Estimated by a model fitted to DFT

compound, method, remark, ideal work of separation (W_sep) [J m⁻²]
film of Cu(110) on YSe(100), surrogate r²SCAN+rVV10, -, 1.6
film of Ir3Ge7(110) on Au(110), surrogate r²SCAN+rVV10, -, 2.16
film of GdScO3(100) on KTaO3(110), surrogate r²SCAN+rVV10, -, 2.89
R-3m PdCoO2(01-15) on P-3m1 MgI2(0001), surrogate r²SCAN+rVV10, this method failed a lab check: work of separation, 0.71
film of Fe3Al(100) on SrNbO3(101), surrogate r²SCAN+rVV10, -, 3.92
Pnma Ca2Ge(001) on R-3m KLaO2(10-14), surrogate r²SCAN+rVV10, -, 0.67
Pmmn Cu3Al(100) on Pm-3m TbHg(111), surrogate r²SCAN+rVV10, -, 2.35
film of Mo(111) on Er2O2Se(0001), surrogate r²SCAN+rVV10, this method failed a lab check: work of separation, 1.94
film of Pd(110) on Ge(110), surrogate r²SCAN+rVV10, this method failed a lab check: work of separation, 3.99
Pnma SrZnO2(001) on I4/mcm Ba3SiO5(110), surrogate r²SCAN+rVV10, -, 1.57
film of Ru5Si3(010) on TiIr3(110), surrogate r²SCAN+rVV10, -, 6.24
film of TiSi2(001) [Cmcm] on Cu3Au(110), surrogate r²SCAN+rVV10, -, 2.78